Estimated by a model fitted to DFT

Cl on O's site next to Ti on La's site in hexagonal La2O3 (P-3m1) was studied in ML-HSE06 (remark: shallow levels aren't counted), where its transition level above valence band (+4/+2) equals 0.52 eV.
A vacancy–nitrogen defect pair (V<sub>Zr</sub>–N<sub>i</sub>) in ordered Hf<sub>0.5</sub>Zr<sub>0.5</sub>O<sub>2</sub> (Pc, No. 7) (an ordered alloy) was studied in ML-predicted HSE06 (remark: shallow levels aren't counted), where its transition level above valence band (+2/+1) equals 0.97 eV.
An indium–manganese defect pair (In<sub>Ga</sub>–Mn<sub>i</sub>) in zinc-blende gallium monoarsenide was studied in ML-estimated HSE06 (remark: shallow levels aren't counted), where its transition level above valence band (+1/0) equals 0.88 eV.
A barium–lanthanum defect pair (Ba<sub>Hf</sub>–La<sub>Hf</sub>) in monoclinic hafnium(IV) oxide was studied in ML-HSE06 (remark: shallow levels aren't counted), where its transition level above valence band (+1/0) equals 0.48 eV.
Within ML-predicted HSE06, an iodine–chromium defect pair (I<sub>O</sub>–Cr<sub>i</sub>) in theta-aluminum(III) oxide (remark: shallow levels aren't counted) is found to have a transition level above valence band (+2/+1) of 4.07 eV.
Within surrogate HSE06, As on O's site next to Cl on O's site in Cu2O (Pn-3m) (remark: shallow levels aren't counted) is found to have a transition level above valence band (+2/+1) of 0.02 eV.
Within ML-predicted HSE06, Re on Mo's site next to interstitial F in 2H-MoS2 (P63/mmc) (remark: shallow levels aren't counted) is found to have a transition level above valence band (0/-1) of 1.37 eV.
A vacancy–chromium defect pair (V<sub>Si</sub>–Cr<sub>i</sub>) in 4H-carborundum (P6<sub>3</sub>mc, No. 186) was studied in ML-estimated HSE06 (remark: shallow levels aren't counted), where its transition level above valence band (0/-1) equals 1.88 eV.
Within estimated HSE06, a hafnium–tantalum defect pair (Hf<sub>Si</sub>–Ta<sub>Si</sub>) in beta-trisilicon tetranitride (remark: shallow levels aren't counted) is found to have a transition level above valence band (0/-1) of 4.14 eV.
Within ML-HSE06, a platinum–zinc defect pair (Pt<sub>C</sub>–Zn<sub>C</sub>) in cubic diamond (carbon) (remark: shallow levels aren't counted) is found to have a transition level above valence band (-1/-2) of 4.55 eV.
An aluminum–beryllium defect pair (Al<sub>Zr</sub>–Be<sub>i</sub>) in m-zirconium(IV) oxide was studied in ML-estimated HSE06 (remark: shallow levels aren't counted), where its transition level above valence band (+2/+1) equals 0.3 eV.
Within estimated HSE06, a cobalt–hydrogen defect pair (Co<sub>i</sub>–H<sub>i</sub>) in zinc-blende cadmium(II) telluride (F-43m, No. 216) (remark: shallow levels aren't counted) is found to have a transition level above valence band (+2/0) of 0.9 eV.
Within estimated HSE06, Ag on Al's site next to Te on N's site in wurtzite AlN (P63mc) (remark: shallow levels aren't counted) is found to have a transition level above valence band (0/-1) of 2.29 eV.
A vacancy–beryllium defect pair (V<sub>W</sub>–Be<sub>i</sub>) in 2H-tungsten(IV) sulfide was studied in ML-predicted HSE06 (remark: shallow levels aren't counted), where its transition level above valence band (-1/-2) equals 1.35 eV.
Interstitial N next to interstitial vanadium (V, which isn't a vacancy) in diamond-cubic Ge (Fd-3m) was studied in ML-predicted HSE06 (remark: shallow levels aren't counted), where its transition level above valence band (+1/0) equals 0.36 eV.
Within surrogate HSE06, a complex of vanadium at a substitutional site and carbon at an interstitial site in diamond cubic elemental silicon (remark: shallow levels aren't counted) is found to have a transition level above valence band (0/-1) of 0.79 eV.
Within surrogate HSE06, O on N's site next to interstitial Ni in Si2N2O (Cmc21) (remark: shallow levels aren't counted) is found to have a transition level above valence band (+1/0) of 4.15 eV.
Be on Zn's site next to Te on O's site in wurtzite ZnO (P63mc) was studied in estimated HSE06 (remark: shallow levels aren't counted), where its transition level above valence band (+1/0) equals 0.7 eV.
Within ML-estimated HSE06, an iron–hydrogen defect pair (Fe<sub>Hf</sub>–H<sub>i</sub>) in hafnon (hafnium(IV) silicate) (remark: shallow levels aren't counted) is found to have a transition level above valence band (-1/-3) of 5.97 eV.
Within ML-predicted HSE06, a silver–cadmium defect pair (Ag<sub>Mg</sub>–Cd<sub>Mg</sub>) in B1 magnesium monoxide (remark: shallow levels aren't counted) is found to have a transition level above valence band (+1/0) of 1.01 eV.
A copper–silicon defect pair (Cu<sub>Ga</sub>–Si<sub>Ga</sub>) in monoclinic gallium sesquioxide was studied in ML-estimated HSE06 (remark: shallow levels aren't counted), where its transition level above valence band (0/-1) equals 2.5 eV.
A complex of antimony on the indium site and vanadium at an interstitial site in CuAu-I ordered In<sub>0.5</sub>Ga<sub>0.5</sub>As (P-4m2, No. 115) (an ordered alloy) was studied in surrogate HSE06 (remark: shallow levels aren't counted), where its transition level above valence band (+2/+1) equals 0.41 eV.
A barium–beryllium defect pair (Ba<sub>Ge</sub>–Be<sub>Ge</sub>) in alpha-quartz germanium(IV) oxide (P3<sub>1</sub>21, No. 152) was studied in ML-HSE06 (remark: shallow levels aren't counted), where its transition level above valence band (-2/-3) equals 4.41 eV.
Within ML-estimated HSE06, a lutetium–chlorine defect pair (Lu<sub>Y</sub>–Cl<sub>i</sub>) in bixbyite yttrium sesquioxide (remark: shallow levels aren't counted) is found to have a transition level above valence band (0/-1) of 2.65 eV.